Machine-learning estimates, not calculations

crystal	method	remark	work of separation [J/m²]
CaF2(111) on Li2S(111)	estimated r2SCAN+rVV10	-	1
Be(0001) on KBiS2(10-14)	estimated r2SCAN+rVV10	this method failed a lab check: work of separation	0.8
Co2AlSi2(0001) on Cs(110)	estimated r2SCAN+rVV10	-	1.1
MnAs(10-10) on Cr(111)	estimated r2SCAN+rVV10	-	2.9
R-3m Ca2PI(0001) on Fm-3m MnO(100)	estimated r2SCAN+rVV10	-	0.3
R-3m B13C2(01-15) on P63/mmc Tc(0001)	estimated r2SCAN+rVV10	-	4.4
Pt(111) on HfRu(111)	estimated r2SCAN+rVV10	-	4.8
TiS2(0001) on BaHfN2(001)	estimated r2SCAN+rVV10	-	1
AlF3(11−20) (rhombohedral trifluoride type)/Hf(0001) interface	estimated r2SCAN+rVV10	this method failed a lab check: a work of adhesion's change between two substrates	1.1
Rh2O3(100) on tetragonal BaTiO3(110)	estimated r2SCAN+rVV10	-	1.5
LaOBr(001) on rhombohedral CuAlO2(01-12)	estimated r2SCAN+rVV10	-	0.3
P-6m2 WN(10-10) on Fm-3m LaBi(100)	estimated r2SCAN+rVV10	-	1.4
Im-3m Fe(110) on C2/m As2Te3(100)	estimated r2SCAN+rVV10	this method failed a lab check: work of separation	2.3
SrHg(100) on Mo2B(001)	estimated r2SCAN+rVV10	-	2.6
P-3m1 Ti2O(10-10) on F-43m Li2AgSb(110)	estimated r2SCAN+rVV10	this method failed a lab check: work of separation	2.3
I4/mcm CuAl2(110) on Pm-3m RuAl(111)	estimated r2SCAN+rVV10	-	5.1
YGe(111) on RuSi(110)	estimated r2SCAN+rVV10	this method failed a lab check: work of separation	2.7
Fdd2 Y3Ge5(011) on Pm-3m PbTiO3(100)	estimated r2SCAN+rVV10	this method failed a lab check: work of separation	2
CeO2(111) on MgAl2C2(0001)	estimated r2SCAN+rVV10	-	1.6
MoSi2(001) (molybdenum disilicide type)/Hf(0001) interface	estimated r2SCAN+rVV10	this method has passed no lab check, and failed one on pairs that react	4.3
P6/mmm NbAu2(11-20) on Cmc21 Cs2S3(110)	estimated r2SCAN+rVV10	this method failed a lab check: work of separation	1.2
RbTmS2(0001) on CaAgP(10-10)	estimated r2SCAN+rVV10	-	1.1
KSmS2(10-11) on BaAgSb(10-12)	estimated r2SCAN+rVV10	-	0.6
ZrMo2(100) on NaAlF4(010)	estimated r2SCAN+rVV10	this method failed a lab check: work of separation	0.6
Cd(0001) on IrSi(101)	estimated r2SCAN+rVV10	-	1.6
Ir2Si(001) on TiAl3(001)	estimated r2SCAN+rVV10	-	4.4
Fm-3m Ir(110) on P2/c MgWO4(010)	estimated r2SCAN+rVV10	this method failed a lab check: work of separation	1
Pm-3m TlCl(110) on P63mc AlN(11-20)	estimated r2SCAN+rVV10	-	0.7
In(001) on CuInSe2(110)	estimated r2SCAN+rVV10	this method failed a lab check: work of separation	0.6
PrHg(111) on Pa(101)	estimated r2SCAN+rVV10	-	2.4
Sr(10-11) on MgGeAs2(110)	estimated r2SCAN+rVV10	this method failed a lab check: work of separation	1.7
Pm-3m ThTe(110) on Pnma Sb2Se3(101)	estimated r2SCAN+rVV10	this method failed a lab check: work of separation	1.4